Surrogate-model predictions

| crystal | functional | remark | result |
|---|---|---|---|
| scandium arsenide (100)/SrNiF6(11-20) interface | estimated r2SCAN+rVV10 | this method failed a lab check: work of separation | interface separation energy 2.61 J/m² |
| lanthanum nitride (100)/lanthanum fluoride selenide (10-10) interface | estimated r2SCAN+rVV10 | - | interface separation energy 0.52 J/m² |
| YNiBi(100)/strontium telluride (100) interface | estimated r2SCAN+rVV10 | - | interface separation energy 1.31 J/m² |
| niobium(110)/YNiBi(110) interface | estimated r2SCAN+rVV10 | this method failed a lab check: work of separation | interface separation energy 2.96 J/m² |
| InGaAs2(112) [zincblende (110)]/strontium nitride bromide (10-14) interface | estimated r2SCAN+rVV10 | - | interface separation energy 0.78 J/m² |
| rhodium(001)/diniobium carbide (01−12) | estimated r2SCAN+rVV10 | this method has passed no lab check, and failed one on pairs that react | work of interfacial separation per unit area 4.66 J/m² |
| niobium diarsenide (20-1)/vanadium(100) interface | estimated r2SCAN+rVV10 | - | interface separation energy 3.81 J/m² |
| P-3m1 La2O2S(0001) on P-3m1 Rb2PtC2(11-20) | estimated r2SCAN+rVV10 | - | interface separation energy 0.54 J/m² |